Surrogate-model predictions

- GeO<sub>2</sub> (100) (P4<sub>2</sub>/mnm) grown on BaHfN<sub>2</sub> (001) (P4/nmm): estimated r2SCAN+rVV10 work of separation per unit area 0.89 J m-2